# Learned estimates of DFT results for known or invented materials (not calculations)

A (010) slab of K2SnBr6 [P21/c] (from the bulk band edges) was studied in ML-r2SCAN+rVV10, where its ionization potential equals 7.17 eV.

FrW4Te2S6 [P-1] was studied in ML-DFT (r2SCAN), where its enthalpy of formation equals -0.79 eV per atom.

Within ML-GW (G0W0@r2SCAN), YInWO6 [P42nm] is found to have an estimated band gap of 4.20 eV.

The (21-30) surface of Mg6InAu2N7 [P63mc] was studied in ML-DFT (r2SCAN), where its ionization potential equals 4.34 eV.

Within ML-r2SCAN+rVV10, a (010) slab of Ba2Ac2La4S10O [Pc] is found to have a surface energy per unit area of 0.83 J/m2.

A Zr substitutional on Cu in BeCu2SnGe3Te4S3 [C2/c] (growth conditions most conducive to defect formation) was studied in ML-r2SCAN with HSE06 band edges (remark: further charges may be stable), where its defect formation energy with E_F halfway between the VBM and CBM equals 3.11 eV.

Within ML-r2SCAN with HSE06 band edges, YAu on β-Ga2O3(-201) (remark: this method failed a lab check) is found to have an n-SBH of -0.28 eV.

A (011) slab of Co5Ge5Ir2Pd3 [Immm] was studied in ML-DFT (r2SCAN), where its surface energy per unit area equals 1.48 J/m2.

Within ML-r2SCAN with HSE06's shift, non-crystalline 48.1TiO2·44.9HfO2·7La2O3 (remark: a learned potential made the glass; this method failed a lab check) is found to have an estimated Tauc gap of 4.30 eV.

Si0.875Sn0.125/Si0.75Ge0.25 on Si(110) was studied in ML-HSE06 + SOC (remark: this method failed a lab check), where its valence band offset (first layer relative to the second layer) equals 0.26 eV.

Ba2Zn7(AsO4)6 [P-1] was studied in ML-DFT (r2SCAN), where its hole effective mass m_h* equals 11.2 m₀.

A (010) slab of Sr2MgC6O6N6 [C2/m] (from the bulk band edges) was studied in ML-hybrid DFT (HSE06), where its ionization potential equals 7.13 eV.

Within ML-DFT (PBEsol), a neutral Mg-site vacancy in Sc5MgPd6 [Immm] (Mg-rich limit) is found to have an E_f of 1.96 eV.

Within ML-DFT (r2SCAN), an amorphous SiO2/HfO2 gate stack with 75% B–25% Al oxide dipole layer (remark: a learned potential made the glass; this method failed a lab check; the HfO2 is largely crystalline) is found to have a ΔV_th of -0.107 V.

Within ML-r2SCAN+rVV10, a (0001) slab of KRbMg3Se4 [P3m1] is found to have a surface energy per unit area of 0.43 J/m2.

Within ML-r2SCAN+rVV10, a film of MgSe2(100) [Pa-3] on SiC2N4(110) [Pn-3m], fit 4 (remark: this method failed a lab check) is found to have an ideal work of separation (W_sep) of 0.43 J/m2.

Within ML-DFT (r2SCAN), Y3InCo5O9 [Pnma] is found to have an estimated band gap of 0.09 eV.

Sr3Ge2P2 [P21/m] was studied in ML-r2SCAN+rVV10, where its estimated band gap equals 0.00 eV.

MgZnSi2As4 [I-4] was studied in ML-DFT (r2SCAN), where its enthalpy of formation equals -0.33 eV per atom.

Within ML-DFT (r2SCAN), the (100) surface of SrWO4 [P21/c] is found to have a surface energy per unit area of 0.45 J/m2.

LiGaAs [C2/m] was studied in ML-hybrid DFT (HSE06), where its estimated band gap equals 0.95 eV.

Within ML-DFT (r2SCAN), a (10-14) slab of NaInSe2 [R-3m] is found to have an ionization potential of 5.47 eV.

KV2PS4 [I-42m] was studied in ML-DFT (r2SCAN), where its hole effective mass m_h* equals 3.17 m₀.

Within ML-r2SCAN with HSE06 band edges, the YIr2/InP(001) metal-semiconductor junction (remark: this method failed a lab check) is found to have an n-SBH of 0.14 eV.